Machine-learning estimates, not calculations

Compound; Functional; Remark; Interfacial work of separation [J/m²]
RuAl(111)/K(111) interface; ML-estimated r2SCAN+rVV10; -; 1.48
hexagonal YSi₂(101̄1)/ScGe(111) interface; ML-estimated r2SCAN+rVV10; -; 1.71
Tl₂PtCl₆(111)/InN(0001)A interface; ML-estimated r2SCAN+rVV10; -; 1.22
P63/mmc Ta4AlC3(0001) on P6/mmm SrPd5(10-10); ML-estimated r2SCAN+rVV10; -; 4.66
CuGaSe₂(110)/ZnGeP₂(101) interface; ML-estimated r2SCAN+rVV10; -; 0.75
P-3m1 SnSe2(0001) on P21/m PbTi3O7(001); ML-estimated r2SCAN+rVV10; -; 0.39
ScNiSb(110)/Ba₂BiSbO₆(112̄0) interface; ML-estimated r2SCAN+rVV10; -; 2.04
TiAl(101)/PdCoO₂(0001) interface; ML-estimated r2SCAN+rVV10; -; 6.16
Re(0001) on W2C(111) (ζ-Fe2N structure); ML-estimated r2SCAN+rVV10; this method has passed no lab check, and failed one on pairs that react; 4.44
P63/mcm Zr5Al3C(10-11) on R32 Ni3S2(21-31); ML-estimated r2SCAN+rVV10; -; 3.18
Pm-3m Ni3Si(110) on P-62m SrAs(10-10); ML-estimated r2SCAN+rVV10; this method failed a lab check: work of separation; 2.63
Pm-3m ScPt(110) on Pm-3m MgAu(111); ML-estimated r2SCAN+rVV10; -; 2.04